Neural-network predictions for materials that may not exist

Nb2VRh5B2 (P4/mbm)
functional: ML-DFT (r2SCAN)
bulk modulus K: 261 GPa

Cd(0001) on W-ended W2B(001) (CuAl2 structure)
functional: ML-r²SCAN+rVV10
remark: this method failed a lab check
separation work: 2.72 J m⁻²

monoclinic Ga6O14Sr5 (Cm)
functional: ML-hybrid DFT (HSE06)
estimated E_g: 4.53 eV

hexagonal AlN3Sr3 (P63/m)
functional: ML-DFT (r2SCAN)
G-modulus: 36.4 GPa

AgGaTeSe (I212121)
functional: ML-DFT (r2SCAN)
bulk modulus K: 51.0 GPa

cubic CrFeSb (F-43m), (110)-oriented surface
functional: ML-DFT (r2SCAN)
E_surf: 1.07 J m⁻²

amorphous Si65Co35 oxynitride with 42% N
functional: ML-r²SCAN+rVV10
remark: a learned potential made the glass
energy of formation ΔE_f: -1.81 eV per atom

film of Sb2Te2Se(0001) on ZnTe(110)
functional: ML-r²SCAN+rVV10 with HSE06 band edges
VBO (Sb2Te2Se − ZnTe): 0.58 eV

HfSiB6 (Cmce), (111) surface, from the bulk band edges
functional: ML-hybrid DFT (HSE06)
ionization potential (IP): 5.18 eV

bcc W, isolated Hf impurity
functional: ML-DFT (r2SCAN)
ΔH_sol (elemental solute reference): -0.17 eV

glassy La-Ge-O-N (cation ratio La:Ge = 57:43, N/(N+O) = 0.5)
functional: ML-r²SCAN with HSE06's shift
remark: a learned potential made the glass; this method failed a lab check
estimated Tauc gap: 3.15 eV

monoclinic InSc2 (P21/m), (001)-oriented surface
functional: ML-DFT (r2SCAN)
electron work function: 3.53 eV

orthorhombic GaLuO3 (Pnma), (121)-oriented surface
functional: ML-r²SCAN+U
ionization potential (IP): 6.71 eV

glassy Sn–Si (51 at.% Sn and 49 at.% Si)
functional: ML-r²SCAN+rVV10
remark: a learned potential made the glass
energy of formation ΔE_f: 0.23 eV per atom

cubic CdTe (F-43m)
functional: ML-r²SCAN+rVV10, quasi-harmonic to first order
r²SCAN orientation-averaged coefficient of linear thermal expansion at 300 K: 4.2 10⁻⁶/K

monoclinic GaPSiSr2 (P21/m), N dopant on a P site (N_P), in the growth limit that most favours this defect
functional: ML-r²SCAN+rVV10 with HSE06 band edges
remark: further charges may be stable
E_form (E_F at midgap): 0.90 eV